Calculated results with some random noise added

- monoclinic HfO2, nearest-neighbour pair of a single W atom replacing Hf and substitutional Sn on the Hf site: approximate HSE06 pair binding energy (Sn_Hf(0) + W_Hf(+1) → Sn_Hf–W_Hf(+1)) -0.08 eV